According to an ML model of a dielectric-dependent hybrid + spin-orbit coupling, the junction between KTa$_{0.25}$Sb$_{0.75}$O$_3$ and Ba$_{0.5}$Sr$_{0.5}$TiO$_3$, (001) orientation, at the in-plane lattice constant of Ba$_{0.5}$Pb$_{0.5}$TiO$_3$ (remark: this method failed a lab check) has an electron barrier from the first layer into the second of 1.0 eV.

At the ML-r²SCAN on a learned potential's paths level, niobium vacancy hopping in Nb$_2$Bi (space group Pbcn, No. 60) (path: the easiest) shows a migration barrier of 1.4 eV.

According to ML-r²SCAN, the interface between Au$_3$Ti and a-HfSiO$_4$, interfacial oxygen 4.5 nm⁻² (remark: a learned potential made the glass) has a unrelaxed work of separation of 2.2 J/m².

According to ML-r²SCAN, LaZr$_2$Sc$_4$Zn$_2$ (space group C2/c, No. 15) has an energy of formation of -0.1 eV/atom.